Rough figures, taken from calculations and perturbed at random.

Turning to the Cu interstitial at the interface between Si0.5Ge0.5 and the Si(111) substrate (1.95·10¹⁴ at./cm²) (remark: another sort of site lies lower; the alloy is an ordered stand-in), the approximate DFT-r2SCAN energy relative to the main interface site (as an interstitial, in the interface) amounts to about 0.0 eV.
The value we adopt for the approximate HSE06+SOC electron barrier from the first layer into the second of the AlAs1−xSbx (x = 0.625)/GaAs1−xSbx (x = 0.875) heterojunction grown on InP(001) is about -0.08 eV.
As for GeBi2Te4/WSi2N4 bilayer, the electron barrier from the lower sheet into the upper with approximate r2SCAN+rVV10 with HSE06 band edges comes out at -1.7 eV.
Note on diffusion of silver-site cobalt via silver vacancies in Ag (No. 225, fcc): migration barrier (in all three dimensions) with approximate DFT-r2SCAN is about 1.00 eV.
For R-3 CaSnO3(0001) on I4/mmm Sr3Ti2O7(001), approximate r2SCAN+rVV10 with HSE06 band edges gives the valence offset (film less substrate) as -1.32 eV.
For a tin monovacancy adjacent to potassium replacing tin (VSn–KSn) in alpha-SnO (remark: the host may rearrange around K_Sn–v_Sn(-1); at or just beyond a band edge in HSE06), approximate DFT-HSE06 gives the transition level below conduction band (-1/-3) as about 0.52 eV.
Property: transition level above valence band (-2/-3); system: a silicon monovacancy adjacent to a nitrogen monovacancy (VSi–VN) in Si2N2O (No. 36) (remark: v_N–v_Si(-2) can rearrange into a lower defect; v_N–v_Si(-3) can rearrange into a lower defect; v_N–v_Si(-3) may not be converged; v_N–v_Si can rearrange into a lower defect); approximate DFT-r2SCAN value: about 2.83 eV.
Approximate DFT-HSE06 puts the segregation energy (from the interior of Si) for a substitutional In impurity (Ge or Si site) at the Si0.75Ge0.25-on-Si(001) interface (1.69·10¹⁴ at./cm²) (remark: the alloy is an ordered stand-in) at about -0.15 eV.
